| Crystal | Symmetry | Functional | Estimated electronic band gap [eV] |
|---|---|---|---|
| Cu3MgFeSnO6 | C2 | ML-DFT (r2SCAN) | 0.9 |
| Li2Y4Pu3AlSn8 | Pmmn, no. 59 | ML-DFT-PBEsol | 0.0 |
| NiPt3Ge2 | Ibam, no. 72 | ML-DFT (r2SCAN) | 0.0 |
| In4SbAsP2 | I-4, no. 82 | ML-r²SCAN+rVV10 | 0.4 |
| K2Rb3In4Br9 | Cmcm, no. 63 | ML-r²SCAN+rVV10 | 2.3 |
| SrAl2ThO6 | Cmcm, no. 63 | ML-r²SCANh | 5.7 |
| Ca3Zn8Rh | R3m, no. 160 | ML-DFT (r2SCAN) | 0.0 |
| Fe3In10O17 | R-3m, no. 166 | ML-DFT (r2SCAN) | 0.0 |
| Mn4VSi3 | I4/mcm, no. 140 | ML-DFT (r2SCAN) | 0.0 |
| Hf2ZrZn | P2/m, no. 10 | ML-DFT (r2SCAN) | 0.0 |
| BeAlPTe | R3m, no. 160 | ML-DFT (r2SCAN) | 1.9 |
| Sr2CuInO4 | P2_1/c, no. 14 | ML-DFT (r2SCAN) | 1.7 |